Estimated by a model fitted to DFT

| Compound | Theory | Remark | Interfacial work of separation [J/m²] |
|---|---|---|---|
| Mo(110) on NaTaO3(001) (orthorhombic perovskite structure) | surrogate r2SCAN+rVV10 | this method failed a lab check: a work of adhesion's change between two substrates | 1.9 |
| P4/mmm NbIr(101) on R-3c AlF3(0001) | surrogate r2SCAN+rVV10 | this method failed a lab check: work of separation | 1.4 |
| HoMg (100) [Pm-3m] on a SrWO4 (001) [I41/a] substrate | surrogate r2SCAN+rVV10 | this method failed a lab check: work of separation | 2.5 |
| LiPb (01-12) [R-3m] on a Cu (111) [Fm-3m] substrate | surrogate r2SCAN+rVV10 | - | 1.8 |
| ThNi2 (10-10) [P6/mmm] on a LaMg3 (110) [Fm-3m] substrate | surrogate r2SCAN+rVV10 | - | 3.1 |
| SrTl (110) [Pm-3m] on a NbAs (103) [I41md] substrate | surrogate r2SCAN+rVV10 | - | 1.5 |
| Mo (111) [Im-3m] on an AlP (111)A [F-43m] substrate | surrogate r2SCAN+rVV10 | this method failed a lab check: work of separation | 3.6 |
| Hf2Si (211) [I4/mcm] on a FePt (001) [P4/mmm] substrate | surrogate r2SCAN+rVV10 | - | 4.9 |
| F-43m BP(110) on Fm-3m Li2Te(110) | surrogate r2SCAN+rVV10 | - | 0.8 |
| SiC2N4 (100) [Pn-3m] on a Ca3BiN (100) [Pm-3m] substrate | surrogate r2SCAN+rVV10 | - | 1 |
| P6/mmm YGa2(0001) on P6/mmm SrAg5(0001) | surrogate r2SCAN+rVV10 | - | 2.2 |
| Fm-3m TbAs(100) on Pca21 PtGeSe(010) | surrogate r2SCAN+rVV10 | this method failed a lab check: work of separation | 1.1 |